Surrogate-model predictions

1. monoclinic MoO2(100)/cubic TiIr3(111) stack: ML-r2SCAN+rVV10 interface separation energy 2.8 J/m2
2. Fm-3m Cu(111) on F-43m VFeSb(100): ML-r2SCAN+rVV10 (remark: this method failed a lab check: work of separation) interface separation energy 2.6 J/m2
3. I4/mmm Ba4As2O(001) on Fd-3m Gd2Sn2O7(110): ML-r2SCAN+rVV10 interface separation energy 1.2 J/m2
4. orthorhombic Ir2Si(001)/orthorhombic PtGe2(010) stack: ML-r2SCAN+rVV10 interface separation energy 2.7 J/m2
5. orthorhombic Nb2B3(010)/tetragonal Ni3P(110) stack: ML-r2SCAN+rVV10 interface separation energy 3.9 J/m2
6. Fm-3m ThGe(100) on Cmcm CaPtO3(011): ML-r2SCAN+rVV10 (remark: this method failed a lab check: work of separation) interface separation energy 2.8 J/m2
7. Pm-3m TaIr3(100) on Pm-3m CsPbCl3(110): ML-r2SCAN+rVV10 (remark: this method failed a lab check: work of separation) interface separation energy 1 J/m2
8. CuZn(110) on CaTiO3(001) (orthorhombic perovskite structure): ML-r2SCAN+rVV10 (remark: this method failed a lab check: a work of adhesion's change between two substrates) work of interfacial separation per unit area 0.9 J/m2